Approximate values: calculated results with some random noise added.

When a defect pair of a missing Zn atom and Te-site P in zinc-blende ZnTe (remark: the host may rearrange around P_Te–v_Zn(+1); P_Te–v_Zn can rearrange into a lower defect) is treated with approximate HSE06, the (+/-) thermodynamic transition level below the conduction band edge is 1.4 eV.
Approximate HSE06 | a defect pair of Hf-site Ta and Hf-site La in hafnium dioxide (#29) | (0/-) thermodynamic transition level below the conduction band edge | about 0.73 eV
For the (+/0) thermodynamic transition level below the conduction band edge of a defect pair of Sn-site Nb and Sn-site In in rutile tin(IV) oxide (#136), approximate HSE06 yields about 2.6 eV.
The short answer is that the approximate HSE06 (3+/+) thermodynamic transition level below the conduction band edge for a defect pair of a missing O atom and Sn-site Nb in tetragonal rutile tin(IV) oxide is 0.26 eV.
With the approximate HSE06 functional, the (6+/5+) thermodynamic transition level below the conduction band edge for a defect pair of O-site S and Ga-site Fe in β-gallia (#12) (remark: Fe_Ga–S_O(+6) may not be converged; Fe_Ga–S_O(+5) may not be converged; the host may rearrange around Fe_Ga–S_O(+5); the host may rearrange around Fe_Ga–S_O(+6)) works out to 3.51 eV.
Approximate HSE06 predicts the (-/3-) thermodynamic transition level below the conduction band edge for a defect pair of a missing Zr atom and O-site F in hafnium zirconate (#7, an ordered alloy) (remark: F_O–v_Zr can rearrange into a lower defect) to be about 3.9 eV.
For a defect pair of interstitial H and Ga-site Mn in wurtzite gallium mononitride (#186), approximate HSE06 gives the (2+/+) thermodynamic transition level below the conduction band edge as about 2.8 eV.
Note on a defect pair of interstitial H and Ga-site Mg in zinc-blende gallium monoarsenide: (0/2-) thermodynamic transition level below the conduction band edge with approximate HSE06 is 0.10 eV.
Turning to a defect pair of Si-site P and O-site N in zircon-type ZrSiO$_4$ (remark: the host may rearrange around N_O–P_Si(+3)), the approximate HSE06 (3+/2+) thermodynamic transition level below the conduction band edge amounts to about 6.0 eV.
Note that the approximate HSE06 (3+/2+) thermodynamic transition level below the conduction band edge for a defect pair of a missing N atom and Ga-site Mn in hexagonal gallium mononitride is 2.69 eV.
For N-site C in wurtzite gallium mononitride (#186), we find the approximate HSE06 (+/0) thermodynamic transition level below the conduction band edge to be 2.75 eV.
When Zr on La's site next to a vacancy of La in hexagonal La2O3 (P-3m1) is treated with approximate HSE06, the (2-/3-) thermodynamic transition level below the conduction band edge is about 0.37 eV.
For a defect pair of a substitutional S dopant and a substitutional B dopant in cubic diamond (carbon), approximate HSE06 gives the (+/0) thermodynamic transition level below the conduction band edge as 1.49 eV.
For reference, the approximate HSE06 (8+/6+) thermodynamic transition level below the conduction band edge for a defect pair of a missing O atom and O-site C in monoclinic hafnium dioxide (#14) (remark: C_O–v_O(+8) may not be converged; C_O–v_O(+6) may not be converged) is 4.7 eV.
